Neural-network predictions for real and hypothetical materials (not simulated directly):

With ML-DFT (r2SCAN), we obtain for Sr3HfTi2O9 (P-3m1) a m_e* of 0.81 m₀.

With ML-r²SCAN+rVV10, we obtain for Sr3PbCl8 (P1) a m_e* of 1.73 m₀.

With ML-DFT (r2SCAN), we obtain for PrAsTe (P213) a m_e* of 0.65 m₀.

With ML-r²SCAN+rVV10, we obtain for Ba2IClF2 (P4mm) a m_e* of 0.57 m₀.

Calculations on CsYZnSe3 (R-3m) with ML-r²SCAN+rVV10 yield a m_e* of 0.55 m₀.

With ML-r²SCAN+U, we obtain for Ba7Ti9FeO27 (P-1) a m_e* of 9.1 m₀.

With ML-DFT (r2SCAN), we obtain for Sc2Pt2O5 (P42/m) a m_e* of 1.17 m₀.

Calculations on Ac6MoO12 (R-3) with ML-DFT (r2SCAN) yield a m_e* of 10.5 m₀.